Crystal & Method & Remark & Work per unit area to separate the interface into two free surfaces [J/m²] \\
\hline
Cmcm DyCl3(021) on F-43m YPtSb(100) & ML-r2SCAN+rVV10 & this method failed a lab check & 0.51 \\
film of P-3m1 Sm2O2S(0001) on P4_2/mnm TiO2(110) & ML-r2SCAN+rVV10 & this method failed a lab check & 0.90 \\
Pm-3m TiTc(110) on P42/n Zr3Si(110) & ML-r2SCAN+rVV10 & this method failed a lab check & 4.19 \\
film of P4/mmm NbRu(101) on Fd-3m ZnAl2O4(110), fit 4 & ML-r2SCAN+rVV10 & this method failed a lab check & 2.33 \\
film of P4_2/mnm MoO2(100) on Fd-3m La2Zr2O7(110) & ML-r2SCAN+rVV10 & this method failed a lab check & 0.92 \\
film of Fm-3m Ca(110) on P6/mmm Li3N(10-10) & ML-r2SCAN+rVV10 & this method failed a lab check & 0.73 \\
film of Fd-3m HfMo2(100) on F-43m ZnS(110) & ML-r2SCAN+rVV10 & this method failed a lab check & 2.66 \\
film of I4_1/a SrMoO4(001) on F-43m GaP(110) & ML-r2SCAN+rVV10 & this method failed a lab check & 0.58 \\
P-3m1 SiTe2(01-11) on Cmcm Gd3NbO7(010) & ML-r2SCAN+rVV10 & this method failed a lab check & 0.77 \\
film of P31c Si3N4(10-10) on P4mm PbTiO3(100) & ML-r2SCAN+rVV10 & this method failed a lab check & 2.59 \\
P42/nmc HfO2(100) on Pna21 ZnSiN2(010) & ML-r2SCAN+rVV10 & this method failed a lab check & 2.05 \\
Pna21 BiInO3(110) on P63/mmc CuAlO2(10-10) & ML-r2SCAN+rVV10 & this method failed a lab check & 0.92 \\